Estimates from a network trained on simulations for known or invented materials (not simulated directly).

| compound | symmetry | system | functional | result |
|---|---|---|---|---|
| C9H8MgN2O6 | Cc, monoclinic | at 300 K | ML-r2SCAN meta-GGA | lattice thermal conductivity κl in the absence of isotopic disorder 1.8 W/mK |
| YCuSnSe3 | P63, hexagonal | at 300 K | ML-r2SCAN+rVV10 | lattice thermal conductivity κl in the absence of isotopic disorder 0.8 W/mK |
| Tl2GeTe2Se2O13 | P21/m, monoclinic | - | ML-r2SCAN meta-GGA | isotopically pure average lattice thermal conductivity at 300 K (r2SCAN, BTE) 0.8 W/mK |
| AlTlSbN3 | Pna21, orthorhombic | temperature: 300 | ML-r2SCAN+rVV10 | isotopically pure average lattice thermal conductivity at 300 K (r2SCAN, BTE) 5 W/mK |
| MgAl2Zn3Sb2N8 | P21, monoclinic | temperature: 300 | ML-r2SCAN meta-GGA | isotopically pure average lattice thermal conductivity at 300 K (r2SCAN, BTE) 40 W/mK |
| MnCrF7 | P-43m | at 300 K | ML-r2SCAN+U | lattice thermal conductivity κl in the absence of isotopic disorder 2.5 W/mK |
| ordered Mg0.4Cd0.6Se | I-4m2, tetragonal | at 300 K | ML-r2SCAN+rVV10 | lattice thermal conductivity κl in the absence of isotopic disorder 5 W/mK |
| C8H12B2N4O5 | P21212, orthorhombic | temperature: 300 | ML-r2SCAN+rVV10 | isotopically pure average lattice thermal conductivity at 300 K (r2SCAN, BTE) 1.7 W/mK |
| LiAl7Zn9S20 | Cm, monoclinic | - | ML-r2SCAN+rVV10 | isotopically pure average lattice thermal conductivity at 300 K (r2SCAN, BTE) 10 W/mK |
| LuWN3 | P21/m, monoclinic | at 300 K | ML-r2SCAN meta-GGA | lattice thermal conductivity κl in the absence of isotopic disorder 11 W/mK |
| Tl2PtSiS4 | I4/mcm, tetragonal | at 300 K | ML-r2SCAN+rVV10 | lattice thermal conductivity κl in the absence of isotopic disorder 0.9 W/mK |
| Ba3ScRhO6 | R-3c, rhombohedral | at 300 K | ML-r2SCAN meta-GGA | lattice thermal conductivity κl in the absence of isotopic disorder 6 W/mK |
| Mn2Al2O5 | Pbca, orthorhombic | - | ML-r2SCAN meta-GGA | isotopically pure average lattice thermal conductivity at 300 K (r2SCAN, BTE) 5 W/mK |
| VPtAl | F-43m, cubic | at 300 K | ML-r2SCAN meta-GGA | lattice thermal conductivity κl in the absence of isotopic disorder 34 W/mK |
| K2RbAg2GaS4 | P21/c, monoclinic | temperature: 300 | ML-r2SCAN+rVV10 | isotopically pure average lattice thermal conductivity at 300 K (r2SCAN, BTE) 0.4 W/mK |
| ZnInAsS | R3m, rhombohedral | at 300 K | ML-r2SCAN meta-GGA | lattice thermal conductivity κl in the absence of isotopic disorder 9 W/mK |
| Si9O17 | P31 | at 300 K | ML-r2SCAN meta-GGA | lattice thermal conductivity κl in the absence of isotopic disorder 5 W/mK |
| Ba3TiAs4 | Pnma, orthorhombic | temperature: 300 | ML-r2SCAN+rVV10 | isotopically pure average lattice thermal conductivity at 300 K (r2SCAN, BTE) 1.1 W/mK |
| KCa3TaS6 | R-3c, rhombohedral | at 300 K | ML-r2SCAN+rVV10 | lattice thermal conductivity κl in the absence of isotopic disorder 1.5 W/mK |
| Cs2ZrCl6 (cesium hexachlorozirconate) | Fm-3m, cubic | at 300 K | ML-r2SCAN+rVV10 | lattice thermal conductivity κl in the absence of isotopic disorder 0.7 W/mK |
| AgSnO(AsO4) | C2/c, monoclinic | at 300 K | ML-r2SCAN meta-GGA | lattice thermal conductivity κl in the absence of isotopic disorder 2.2 W/mK |
| Cs2Si3P5Pb2Au3 | C2/m | - | ML-r2SCAN+rVV10 | isotopically pure average lattice thermal conductivity at 300 K (r2SCAN, BTE) 0.6 W/mK |
| ordered Sn0.25Ge0.25Si0.5 | I-42d, tetragonal | temperature: 300 | ML-r2SCAN meta-GGA | isotopically pure average lattice thermal conductivity at 300 K (r2SCAN, BTE) 72 W/mK |
| Mg4SiN4 | Cmcm, orthorhombic | temperature: 300 | ML-r2SCAN meta-GGA | isotopically pure average lattice thermal conductivity at 300 K (r2SCAN, BTE) 11 W/mK |